However they are worded, all statements below give machine-learned estimates of the named method's results, not calculations or measurements. Some random noise has been added.

Result for C on the N sublattice with substitutional Pd on the Si site as its nearest neighbour in β-Si3N4, ML-estimated HSE06 level, defect-pair binding energy (all species neutral, positive for attraction): about 2.1 eV.
ML-estimated HSE06 predicts the binding energy for Si substituting for W immediately neighbouring a single Nb adatom in monolayer WSe2 (remark: all defects neutral) to be 3.5 eV.
Property: pair stabilization energy (energy saved by combining two neutral defects into a neutral complex); system: the F_i defect as a nearest neighbour of H on the O sublattice in GeO2 (P3121); ML-estimated HSE06 value: 2.9 eV.
System: a single As atom replacing O directly beside As substituting for O in anatase TiO2; functional: ML-estimated HSE06; binding energy (separated minus paired, all defects neutral): about 1.75 eV.
Our ML-estimated HSE06 estimate of the binding energy for the Ti interstitial with one Mn atom in place of a host Sn atom as its nearest neighbour in SnO2 (P42/mnm) (remark: all defects neutral) is about 3.9 eV.
For the first-neighbour pair formed by Bi at a site normally held by O and Zn at an interstitial site in bixbyite Sc2O3 (remark: all defects neutral), ML-estimated HSE06 gives the defect-defect binding energy as about 3.02 eV.
For the neutral-pair binding energy (positive when the pair is more stable than its separate neutral parts) for As occupying one Ga site next to the Si_P substitutional defect in zinc-blende GaP, the ML-estimated HSE06 value is about 2.6 eV.
